crystal, space group, functional, spin polarisation of current [%]
monoclinic EuMn2(MoO4)4, C2/m, ML-r2SCAN meta-GGA, 97
monoclinic MnGa2Si3, Cm, ML-r2SCAN meta-GGA, -9
orthorhombic La2Ni9Ge, Cmmm, ML-r2SCAN meta-GGA, 9
orthorhombic La3NiIr2, Pnma, ML-r2SCAN meta-GGA, 4